Estimated by a model fitted to DFT

| Crystal | System | Method | Migration barrier [eV] |
|---|---|---|---|
| zinc-blende BAs | diffusion of interstitial manganese, singly negative | surrogate r²SCAN | 1.98 |
| corundum Al2O3 | migration of the P_O–v_O pair, singly positive | surrogate r²SCAN | 2.74 |
| polar orthorhombic HfO2 | diffusion of interstitial arsenic, singly positive | ML-predicted HSE | 1.35 |
| diamond-cubic Si | diffusion of interstitial tin, singly positive | surrogate HSE | 1.14 |